Compound & Symmetry & Functional & Predicted band gap [eV] \\
\hline
hexagonal ScTa$_4$S$_8$ & P6$_3$/mmc & ML-HSE06 & 0.00 \\
monoclinic GdY$_{17}$Al$_6$O$_{36}$ & Cm & ML-PBE0 & 6.56 \\
orthorhombic AcInO$_3$ & Pnma & ML-HSE06 & 3.99 \\
orthorhombic Tl$_2$(NO$_3$)(N$_3$) & Pmc2$_1$ & ML-HSE06 & 3.63 \\
monoclinic K$_2$Sc$_2$PuO$_6$ & C2/m & ML-HSE06 & 3.35 \\
monoclinic Na$_2$MnFeCuO$_6$ & C2 & ML-HSE06 & 2.11 \\
triclinic KNpH$_2$Cl$_8$ & P$\bar{1}$ & ML-HSE06 & 2.65 \\
cubic Cu$_2$HfS$_4$ & Fd$\bar{3}$m & ML-HSE06 & 0.00 \\
Cs6Y6Cu2Pd3O19 & P-1 & ML-HSE06 & 2.72 \\
Ba4LiCa4P9 & C2/m & ML-HSE06 & 1.03 \\
tetragonal Al$_2$AsP & P$\bar{4}$m2 & ML-G0W0 with spin-orbit coupling & 2.27 \\
CaCu16Mg7Ge8Te32 & P-4 & ML-HSEsol & 0.83 \\
triclinic Sn$_8$O$_{17}$F$_{15}$ & P$\bar{1}$ & ML-HSE06 & 2.38 \\
orthorhombic Rb$_2$Np$_2$TeSeO$_{12}$ & Imma & ML-HSE06 & 2.65 \\
rhombohedral Ba$_3$V$_4$In$_2$Se$_{13}$ & R3m & ML-HSE06 & 1.22 \\
monoclinic Rb$_2$B$_3$N$_4$H & P2$_1$/c & ML-HSE06 & 3.64 \\